AgIn2Na2Sb3, ML-estimated room-temperature thermal conductivity: 1.01 W/(m K) (RT)
Si3NP4 is characterized by an ML-estimated thermal conductivity of 31 W/(m K).
props['I2O7']['ML-estimated thermal conductivity'] = '9.3 W/(m K)'
Typical ML-estimated total thermal conductivity of Co3Zr3Sb4: 7.4 W/(m K)